Estimates for ideal, clean interfaces

ML-estimated r2SCAN+rVV10 run on P42/mnm TaO2(100) on Pnma PdGe(011) finished: ideal work of separation = 0.79 J m-2
ML-estimated r2SCAN+rVV10 run on B2 YAg(100)/orthorhombic Pd₃Te₂(010) interface finished: ideal work of separation = 3.47 J m-2